Machine-learning estimates, not calculations

Task: estimate the estimated r2SCAN+rVV10 result for Pd3Sn(111)/NbTe4(100).
Answer: work of separation 1.18 J/m²

Task: estimate the estimated r2SCAN+rVV10 result for P63/mmc Sm(0001) on Fm-3m Xe(111) (remark: this method failed a lab check: work of separation).
Answer: work of separation 0.41 J/m²

Task: estimate the estimated r2SCAN+rVV10 result for Rh(111) in contact with MoSi2(110) (molybdenum disilicide structure) (remark: this method has passed no lab check, and failed one on pairs that react).
Answer: work of separation 4.76 J/m²

Task: estimate the estimated r2SCAN+rVV10 result for I4/mcm Hf2Si(211) on Fm-3m Na2Se(110) (remark: this method failed a lab check: work of separation).
Answer: work of separation 1.11 J/m²

Q: What does estimated r2SCAN+rVV10 give for Cu(111)/NbB2(10-11)?
A: The work of separation is 3.18 J/m².

Q: What does estimated r2SCAN+rVV10 give for Cmcm ZrGe2(001) on Im-3m Nb(100)?
A: The work of separation is 3.49 J/m².

Task: estimate the estimated r2SCAN+rVV10 result for P63/mmc Ta2GaC(0001) on Fm-3m BaF2(111) (remark: this method failed a lab check: work of separation).
Answer: work of separation 0.82 J/m²

Task: estimate the estimated r2SCAN+rVV10 result for Y3TaO7(010)/CaWO4(001).
Answer: work of separation 1.46 J/m²

Task: estimate the estimated r2SCAN+rVV10 result for Pnma Ir2Si(100) on Pnma ZrPtGe(100).
Answer: work of separation 5.88 J/m²

Q: What does estimated r2SCAN+rVV10 give for NbPd3(101)/LiI(111) (remark: this method failed a lab check: work of separation)?
A: The work of separation is 1.04 J/m².

Task: estimate the estimated r2SCAN+rVV10 result for SrPd5(11-21)/Bi(0001).
Answer: work of separation 1.67 J/m²

Q: What does estimated r2SCAN+rVV10 give for SrNbO3(101)/RuO2(100)?
A: The work of separation is 3.25 J/m².